Estimates, from a fitted model

ML-estimated band gap [eV]
AgGa0.7In0.3Te2 | 1.2
LaTlFe₂O₆ | 1.7
EuSbW2O9 | 3.3
Y₂TaNiO₆ | 3.2
SrFe2(SeO3)4 | 2.4
NaSi₂Ag₃O₆ | 3.0
NdAs₅O₁₄ | 4.5
CRuO₂ | 2.2